Properties predicted by machine learning (not first-principles results)

According to ML-DFT-r2SCAN, a dilute Au dopant in face-centered cubic metallic rhodium has a heat of solution from its element of 0.79 eV.